A fitted model's guesses:

ML-r2SCAN+rVV10 run on 1L-WSSe (S side down)/Al(110) interface finished: unrelaxed work of separation = 0.59 J/m²
ML-r2SCAN+rVV10 run on 1L-PtS2/Ta(100) interface finished: unrelaxed work of separation = 6.50 J/m²
ML-r2SCAN+rVV10 run on 1L-MoSi2N4/RuAl(110) interface finished: unrelaxed work of separation = 0.42 J/m²
ML-r2SCAN+rVV10 run on 1L-GeSe/Rh(100) interface finished: unrelaxed work of separation = 3.73 J/m²
ML-r2SCAN+rVV10 run on monolayer BiOBr on IrTe2 finished: unrelaxed work of separation = 0.23 J/m²
ML-r2SCAN+rVV10 run on 1L-PdS2/PdTe2 interface finished: unrelaxed work of separation = 0.30 J/m²
ML-r2SCAN+rVV10 run on 1L-GaTe/CoSi2(111) interface finished: unrelaxed work of separation = 0.33 J/m²
ML-r2SCAN+rVV10 run on 1L-MoSSe (Se side down)/Rh(111) interface finished: unrelaxed work of separation = 1.40 J/m²
ML-r2SCAN+rVV10 run on 1L-MoSe2/Ag(110) interface finished: unrelaxed work of separation = 0.77 J/m²
ML-r2SCAN+rVV10 run on monolayer ZrS3 on Re(10-10) finished: unrelaxed work of separation = 4.91 J/m²
ML-r2SCAN+rVV10 run on monolayer ZrS2 on VSe2 finished: unrelaxed work of separation = 0.26 J/m²
ML-r2SCAN+rVV10 run on 1L-InSe/Re(0001) interface finished: unrelaxed work of separation = 2.33 J/m²
ML-r2SCAN+rVV10 run on 1L-Sb2Te3/Ti(0001) interface finished: unrelaxed work of separation = 4.03 J/m²
ML-r2SCAN+rVV10 run on 1L-MoSSe (S side down)/Al(110) interface finished: unrelaxed work of separation = 0.75 J/m²
ML-r2SCAN+rVV10 run on 1L-BiOI/AuAl2(111) interface finished: unrelaxed work of separation = 0.34 J/m²
ML-r2SCAN+rVV10 run on 1L-TiS3/Al(111) interface finished: unrelaxed work of separation = 1.41 J/m²
ML-r2SCAN+rVV10 run on 1L-PtSe2/Rh(111) interface finished: unrelaxed work of separation = 1.84 J/m²
ML-r2SCAN+rVV10 run on 1L-SnO/IrTe2 interface finished: unrelaxed work of separation = 0.32 J/m²
ML-r2SCAN+rVV10 run on 1L-BiOI/TiSe2 interface finished: unrelaxed work of separation = 0.24 J/m²
ML-r2SCAN+rVV10 run on 1L-SnS2/ZrN(100) interface finished: unrelaxed work of separation = 2.96 J/m²
ML-r2SCAN+rVV10 run on 1L-BiOBr/VTe2 interface finished: unrelaxed work of separation = 0.23 J/m²
ML-r2SCAN+rVV10 run on 1L-PtSe2/AuAl2(111) interface finished: unrelaxed work of separation = 0.91 J/m²
ML-r2SCAN+rVV10 run on 1L-SnS2/Rh(111) interface finished: unrelaxed work of separation = 3.16 J/m²
ML-r2SCAN+rVV10 run on monolayer phosphorene on ZrTe2 finished: unrelaxed work of separation = 0.28 J/m²